- BaHf0.75Sn0.25O3/La0.5Bi0.5ScO3, (001) orientation, at the in-plane lattice constant of PbTeO3: an ML model of a dielectric-dependent hybrid+SOC (remark: this method failed a lab check) ΔE_c (La0.5Bi0.5ScO3 relative to BaHf0.75Sn0.25O3) -1.16 eV
- LaScO3/NaSbO3, (001) orientation, at the in-plane lattice constant of KTaO3: an ML model of a dielectric-dependent hybrid+SOC (remark: this method failed a lab check) ΔE_c (NaSbO3 relative to LaScO3) -3.93 eV
- PbHfO3/La0.5Y0.5GaO3 on BiAlO3(001): an ML model of a dielectric-dependent hybrid+SOC (remark: this method failed a lab check) ΔE_c (La0.5Y0.5GaO3 relative to PbHfO3) 1.75 eV
- LaSc0.25Lu0.75O3/K0.5Na0.5TaO3 on YScO3(001): an ML model of a dielectric-dependent hybrid+SOC (remark: this method failed a lab check) ΔE_c (K0.5Na0.5TaO3 relative to LaSc0.25Lu0.75O3) -3.02 eV
- KTaO3/NaSbO3, (001) orientation, at the in-plane lattice constant of GdScO3: an ML model of a dielectric-dependent hybrid+SOC (remark: this method failed a lab check) ΔE_c (NaSbO3 relative to KTaO3) -1.22 eV
- β-Al0.75In0.5Ga0.75O3/β-Ga2O3, (010) orientation, at the in-plane lattice constant of β-Al0.25In0.25Ga1.5O3: an ML model of a dielectric-dependent hybrid+SOC (remark: this method failed a lab check) ΔE_c (β-Ga2O3 relative to β-Al0.75In0.5Ga0.75O3) -0.02 eV
- β-Al1.25In0.25Ga0.5O3/β-Al0.75In0.25GaO3, (−201) orientation, at the in-plane lattice constant of β-Al0.75Ga1.25O3: an ML model of a dielectric-dependent hybrid+SOC (remark: this method failed a lab check) ΔE_c (β-Al0.75In0.25GaO3 relative to β-Al1.25In0.25Ga0.5O3) -0.26 eV
- BaHf0.75Ti0.25O3/KTaO3, (001) orientation, at the in-plane lattice constant of SrSnO3: an ML model of a dielectric-dependent hybrid+SOC (remark: this method failed a lab check) ΔE_c (KTaO3 relative to BaHf0.75Ti0.25O3) -0.67 eV
- AgNbO3/PbGeO3, (001) orientation, at the in-plane lattice constant of AgNbO3: an ML model of a dielectric-dependent hybrid+SOC (remark: this method failed a lab check) ΔE_c (PbGeO3 relative to AgNbO3) -1.35 eV
- PbSn0.5Ti0.5O3/Y0.5Bi0.5Al0.25Sc0.75O3, (001) orientation, at the in-plane lattice constant of SrTiO3: an ML model of a dielectric-dependent hybrid+SOC (remark: this method failed a lab check) ΔE_c (Y0.5Bi0.5Al0.25Sc0.75O3 relative to PbSn0.5Ti0.5O3) 1.15 eV
- BaSnO3/SrHf0.75Sn0.25O3, (001) orientation, at the in-plane lattice constant of LaGaO3: an ML model of a dielectric-dependent hybrid+SOC (remark: this method failed a lab check) ΔE_c (SrHf0.75Sn0.25O3 relative to BaSnO3) 3.14 eV
- PbZrO3/SrZr0.75Ti0.25O3, (001) orientation, at the in-plane lattice constant of SrZr0.5Ti0.5O3: an ML model of a dielectric-dependent hybrid+SOC (remark: this method failed a lab check) ΔE_c (SrZr0.75Ti0.25O3 relative to PbZrO3) 0.23 eV
- La0.5Bi0.5ScO3/BaSnO3, (001) orientation, at the in-plane lattice constant of Ba0.5Sr0.5TiO3: an ML model of a dielectric-dependent hybrid+SOC (remark: this method failed a lab check) ΔE_c (BaSnO3 relative to La0.5Bi0.5ScO3) -1.80 eV
- PbTiO3/LaScO3, (001) orientation, at the in-plane lattice constant of KTaO3: an ML model of a dielectric-dependent hybrid+SOC (remark: this method failed a lab check) ΔE_c (LaScO3 relative to PbTiO3) 2.81 eV
- PbSn0.75Ti0.25O3/NaTa0.5Sb0.5O3, (001) orientation, at the in-plane lattice constant of PrScO3: an ML model of a dielectric-dependent hybrid+SOC (remark: this method failed a lab check) ΔE_c (NaTa0.5Sb0.5O3 relative to PbSn0.75Ti0.25O3) 0.27 eV
- β-(Al0.25Ga0.75)2O3/β-(Al0.625Ga0.375)2O3, (−201) orientation, at the in-plane lattice constant of β-Ga2O3: an ML model of a dielectric-dependent hybrid+SOC (remark: this method failed a lab check) ΔE_c (β-Al1.25Ga0.75O3 relative to β-Al0.5Ga1.5O3) 0.69 eV
- NaSbO3/LaAlO3, (001) orientation, at the in-plane lattice constant of LSAT: an ML model of a dielectric-dependent hybrid+SOC (remark: this method failed a lab check) ΔE_c (LaAlO3 relative to NaSbO3) 2.65 eV
- β-(Al0.25Ga0.75)2O3/β-(Al0.75In0.25)2O3, (010) orientation, at the in-plane lattice constant of β-Al1.25In0.25Ga0.5O3: an ML model of a dielectric-dependent hybrid+SOC (remark: this method failed a lab check) ΔE_c (β-Al1.5In0.5O3 relative to β-Al0.5Ga1.5O3) 0.28 eV
- BaHf0.25Sn0.75O3/La0.5Bi0.5YO3, (001) orientation, at the in-plane lattice constant of Y0.5Bi0.5Sc0.75Lu0.25O3: an ML model of a dielectric-dependent hybrid+SOC (remark: this method failed a lab check) ΔE_c (La0.5Bi0.5YO3 relative to BaHf0.25Sn0.75O3) 0.96 eV
- SrSn0.25Ti0.75O3/BiSc0.5Lu0.5O3 on NaSbO3(001): an ML model of a dielectric-dependent hybrid+SOC (remark: this method failed a lab check) ΔE_c (BiSc0.5Lu0.5O3 relative to SrSn0.25Ti0.75O3) 0.90 eV
- Ca0.5Pb0.5Sn0.75Ti0.25O3/PbTiO3, (001) orientation, at the in-plane lattice constant of NdScO3: an ML model of a dielectric-dependent hybrid+SOC (remark: this method failed a lab check) ΔE_c (PbTiO3 relative to Ca0.5Pb0.5Sn0.75Ti0.25O3) -1.12 eV
- β-InGaO3/β-Al0.5Ga1.5O3 on β-Al1.5Ga0.5O3(001): an ML model of a dielectric-dependent hybrid+SOC (remark: this method failed a lab check) ΔE_c (β-Al0.5Ga1.5O3 relative to β-InGaO3) 1.21 eV
- BiGaO3/AgNb0.75Sb0.25O3 on BiSc0.5In0.5O3(001): an ML model of a dielectric-dependent hybrid+SOC (remark: this method failed a lab check) ΔE_c (AgNb0.75Sb0.25O3 relative to BiGaO3) -0.67 eV
- La0.5Bi0.5InO3/PbHfO3, (001) orientation, at the in-plane lattice constant of Ba0.5Sr0.5TiO3: an ML model of a dielectric-dependent hybrid+SOC (remark: this method failed a lab check) ΔE_c (PbHfO3 relative to La0.5Bi0.5InO3) -0.90 eV